Estimated by a model fitted to DFT

{"compound": "cubic Nb3Al2C(100) on a tetragonal YB4(001) substrate", "method": "estimated r2SCAN+rVV10", "work of separation [J m-2]": 3.96}